formula, symmetry, method, remark, r2SCAN gap with the coupling [eV]
YHSe, P6₃/mmc, ML-r2SCAN + spin-orbit coupling, -, 2.20
C₇H₆MgN₄S₂, P2₁/c, ML-r2SCAN + spin-orbit coupling, -, 3.38
Mg₆ZrTe₈, Fm3̄m, ML-r2SCAN + spin-orbit coupling, -, 0.57
RbSr4La4TbP4O22, I-42d, ML-r2SCAN + spin-orbit coupling, 4f levels left out, 5.07
Sr₂AgSbO₆, P2₁/c, ML-r2SCAN + spin-orbit coupling, -, 1.34
C₉H₁₈S₂Te, P2₁, ML-r2SCAN + spin-orbit coupling, -, 3.36
KScP₂S₇, P2₁/c, ML-r2SCAN + spin-orbit coupling, -, 2.63
C16H15NO2, P-1, ML-r2SCAN + spin-orbit coupling, -, 2.79
C9H6AlO3, P21/m, ML-r2SCAN + spin-orbit coupling, -, 2.53
SrB₂F₈, C2/m, ML-r2SCAN + spin-orbit coupling, -, 8.42
Ag₃Sc(VO₄)₂, C2/m, ML-r2SCAN + spin-orbit coupling, -, 2.28
MgTeO4, Pbcn, ML-r2SCAN + spin-orbit coupling, -, 2.75